Estimates, from a fitted model

# ML-estimated heat of formation [eV atom⁻¹]; ML-estimated compression modulus [GPa]; ML-estimated Debye temperature Θ_D [K]; ML-estimated thermal conductivity [W/(m K)]
P4S -0.14, 17.4, 259, 7.7
Ru2Y -0.26, 174, 263, 14
Ge5Mn6 -0.17, 101, 418, 3.9
K6Nd2HgW3O16 -2.44, 63, 281, 1.1
CaMoSe4 -0.87, 37.7, 189, 1.7
LiO2Pt2 -0.89, 162, 281, 16
Hf0.95V0.05O1.2 -3.08, 202, 398, 4.3
Ag2Ti -0.03, 114, 277, 40
CeOs -0.30, 119, 167, 16
BrCeO -3.29, 53, 254, 2.5
Au5O12Tm3 -1.70, 155, 314, 3.8
Cl6HgK4 (No. 167) -1.85, 16.2, 164, 0.63
Cl3F20N3Sn2 -1.10, 9.0, 168, 0.9
BiIS0.84Se0.16 -0.39, 24.0, 135, 0.63
F3.7Sc0.3Zr0.3 -2.53, 16.5, 255, 1.6
Ge51Hf14 -0.38, 111, 353, 15
K3S14Ta5 -1.20, 33.5, 195, 1.5
BaAl12O19 -3.48, 189, 760, 6.9
CeCl6NaRb2 -2.44, 20.4, 194, 0.8
Mg0.7Cd0.3O -2.53, 150, 598, 6.7
Ag1.55V0.45 0.13, 101, 231, 22
Si2Ti3 -0.81, 143, 592, 19
In3LiO5 -1.94, 133, 410, 6.8
IrLiSc6Zr3 -0.27, 71, 266, 3.9